Approximate values from a learned model for possibly hypothetical materials (not calculations).

ML-r²SCAN run on Sr₂CaY₂Fe₂Ti₂As₂N₆S in I4/mmm finished: bulk elastic modulus = 101 GPa
ML-r²SCAN with hybrid band edges run on a-Al₀.₇La₀.₃O₁.₅/Si insulator-semiconductor interface (remark: a learned potential made the glass; this method failed a lab check) finished: electron barrier from Si into Al₀.₇La₀.₃O₁.₅ = 1.83 eV
ML-r²SCAN run on RbTeO₂N₅ in Cc finished: high-frequency dielectric constant ε∞ (r2SCAN) = 3.49
ML-r²SCAN run on Nb4FeAg in P4/mcc finished: plasma energy = 2.53 eV
ML-r²SCAN+rVV10 run on SrIrAs₂ in Cmcm, (0 0 1) surface finished: work function φ = 3.76 eV
ML-r²SCAN run on Ta6GeCo in Amm2 finished: ΔEf = -0.16 eV per atom
ML-r²SCAN+rVV10 run on film of orthorhombic YCuS₂(100) on orthorhombic BaBr₂(001), fit 2 (remark: this method failed a lab check) finished: work of separation W_sep = 0.48 J/m²
ML-GGA-PBEsol run on YBeZr₃N₅ in C2/m finished: G = 152 GPa
ML-r²SCAN run on HfTaC in Pnma finished: bulk elastic modulus = 210 GPa
ML-r²SCAN run on SrMgZnAg₃Pd₂Pt₂ in R-3m finished: bulk elastic modulus = 101 GPa
ML-r²SCAN run on WReAlSi3 in C2/m finished: G = 163 GPa
ML-r²SCAN+rVV10 with HSE06 band edges run on cubic PbSe(100) on an orthorhombic Bi₂GeO₅(100) substrate finished: hole barrier from PbSe into Bi₂GeO₅ = 2.97 eV
ML-RPBE run on SrSi8Se3 in C2/m, (100) surface finished: adsorption energy of atomic nitrogen at the GGA-RPBE level = -0.27 eV
an ML model of a dielectric-dependent hybrid with spin–orbit coupling run on SrZr₀.₅Ti₀.₅O₃/CaZr₀.₇₅Ti₀.₂₅O₃ heterojunction, coherently strained to (001)-oriented KTaO₃ (remark: this method failed a lab check) finished: electron barrier from SrZr₀.₅Ti₀.₅O₃ into CaZr₀.₇₅Ti₀.₂₅O₃ = 0.21 eV
ML-r²SCAN+rVV10 run on LiMg₄Pd₄PtTi₃ in R3m finished: bulk elastic modulus = 119 GPa
ML-HSE06 run on SrBi₂O₆ in P-31m, (10-11) surface, from the bulk band edges finished: E_vac − E_VBM = 8.48 eV